Surrogate-model predictions

Diffusion of the Ni_Al-V_Al complex in corundum alumina (charge state -3) was studied in estimated r2SCAN, where its migration barrier equals 2.31 eV.
As_i diffusion in rhombohedral lithium tantalate (charge state +5) was studied in ML-r2SCAN, where its migration barrier equals 2.98 eV.
Within ML-estimated r2SCAN, C_i diffusion in β-gallium oxide (charge state +2) is found to have a migration barrier of 1.27 eV.
Within ML-predicted HSE06, Te replacing S next to Al replacing Mo in molybdenite (molybdenum disulfide) (space group P63/mmc, No. 194) is found to have an association energy (Al_Mo^{3-} + Te_S^{0} -> (Al_Mo–Te_S)^{3-}, isolated defects minus complex) of 0.22 eV.
Within ML-HSE06, an interstitial N atom next to As replacing C in 4H-silicon carbide (space group P63mc, No. 186) (remark: shallow levels aren't counted) is found to have a transition level ε(+/0) measured from the VBM of 1.18 eV.
An interstitial Mn atom next to an O monovacancy in C-type yttrium oxide was studied in ML-predicted HSE06, where its association energy (V_O^{2+} + Mn_i^{4+} -> (V_O–Mn_i)^{6+}, isolated defects minus complex) equals -2.12 eV.
Ta replacing Hf next to Cd replacing Hf in monoclinic hafnium oxide (space group P21/c, No. 14) was studied in surrogate HSE06 (remark: shallow levels aren't counted), where its transition level ε(+/0) measured from the VBM equals 0.87 eV.
Within estimated HSE06, Ti replacing Ga next to Na replacing Ga in gallium nitride (remark: shallow levels aren't counted) is found to have an acceptor ionization energy (0/-) of 0.7 eV.
Within ML-HSE06, an interstitial Be atom next to B replacing Al in aluminum nitride is found to have an association energy (neutral defects, isolated defects minus complex) of 1.2 eV.
Ta_i diffusion in rutile tin dioxide (charge state +2) was studied in ML-r2SCAN, where its migration barrier equals 1.36 eV.
An interstitial Ni atom next to Ba replacing Ge in hexagonal germanium dioxide was studied in ML-predicted HSE06 (remark: shallow levels aren't counted), where its acceptor ionization energy (0/-) equals 3.49 eV.
Ti on W's site next to interstitial N in 2H-WS2 (space group P63/mmc) was studied in ML-predicted HSE06, where its association energy (Ti_W^{-} + N_i^{+} -> (Ti_W–N_i)^{0}, isolated defects minus complex) equals 1.2 eV.
Within ML-estimated r2SCAN, Zr_i diffusion in gallium arsenide (charge state 0) is found to have a migration barrier of 1.62 eV.
Na_i diffusion in monoclinic zirconia (charge state +1) was studied in ML-predicted r2SCAN, where its migration barrier equals 2.03 eV.
F_i diffusion in gold was studied in ML-r2SCAN, where its migration barrier equals 0.41 eV.
Within estimated HSE06, diffusion of the Bi_C-V_C complex in diamond-cubic carbon (charge state +1) is found to have a migration barrier of 11.31 eV.